We used a machine-learned model to estimate what the named method would give for every value below; these are not calculations or measurements. Some random noise has been added.

Next is the Zr5Ge3 (Mn5Si3 type)/Si(110) interface with Ni at an interstitial site (remark: an idealized interface), where estimated r2SCAN puts the dopant segregation energy at -2.1 eV.
The table lists the estimated HSE06 defect-pair binding energy for a single La atom replacing Ge and Cr on the Si sublattice on neighbouring sites in SiGe, ordered as zinc blende (the real alloy is random) (remark: all defects neutral) as about 2.3 eV.
Estimated stepwise interstitial binding energy for Si (Fd-3m) containing an extra Pd atom between lattice sites attached to a complex of one vacancy and three Ge on adjoining lattice sites (remark: all defects neutral) (estimated HSE06): 3.3 eV.
If you need the bulk-to-interface transfer energy (dopant energy at the best interface site minus that in the semiconductor) for an interstitial Hf atom at the Pd2Si/Ge(111) interface (remark: an idealized interface), estimated r2SCAN gives -3.40 eV.
For W at a site normally held by Ge as a nearest neighbour of H on the Si sublattice in SiGe, ordered as zinc blende (the real alloy is random) (remark: all defects neutral), estimated HSE06 gives the pair binding energy as 2.1 eV.
Estimated r2SCAN predicts the energy of segregation (dopant at the optimal interface site minus dopant in the semiconductor) for one Co atom in an interstitial position sitting between the V2Ga5 film and the SiGe(001) surface (remark: an idealized interface) to be -1.74 eV.
Next is a pair of adjacent defects in ZnS comprising Nb occupying one Zn site and Te substituting for S, where estimated HSE06 puts the pair dissociation energy (energy needed to split the neutral pair into isolated neutral defects) at 0.29 eV.
According to estimated HSE06, the sequential binding energy (energy with which the preformed neutral cluster holds one further neutral interstitial) for the Co interstitial bound to a cluster of three B substituted next to a vacancy in Si (Fd-3m) equals 2.6 eV.
Going by estimated r2SCAN+rVV10, the relaxed interfacial work of separation for the interface between Zn(0001) and TiO2(110) (rutile structure) containing 1.0e15 N atoms per square centimetre (remark: this method failed a lab check: a work of adhesion's change between two substrates) should be 0.3 J/m².
Property: interface segregation energy; system: the amorphous La0.8Si0.2O1.6/Si(001) heterointerface hosting Pt at an interstitial site (remark: an idealized interface; a learned potential made the glass); estimated r2SCAN value: -0.6 eV.
The work of separation that estimated r2SCAN assigns to an overlayer of Ir(001) on IrO2(101) (rutile structure) with 12.9 atoms/nm² of S at the buried interface (remark: not checked against measurements) is 0.6 J/m².
With estimated r2SCAN, the interfacial work of separation for a layer of Re(0001) on a substrate of tugarinovite-type MoO2(010) with 9.9 atoms of P per square nanometre sandwiched between them (remark: not checked against measurements) is 0.1 J/m².
